Machine-learning estimates, not calculations

With ML-predicted r2SCAN, we obtain for the +1 state of the K interstitial in germanium a rate-limiting migration barrier of 1.31 eV.
With surrogate HSE06, we obtain for the As_In-Cd_In complex in zinc-blende InP [F-43m] (remark: shallow levels aren't counted) an energy of the 0/-1 transition above the valence band top of 1.18 eV.
Calculations on Zn on the C site paired with a C vacancy, q = +2 in SiC [F-43m] (3C) with ML-r2SCAN yield a migration barrier of 5.32 eV.
With ML-predicted HSE06, we obtain for the Na_Al-Zr_Al pair in wurtzite AlN a complex binding energy, Na_Al(-2) + Zr_Al(+1) → Na_Al–Zr_Al(-1) of 1.25 eV.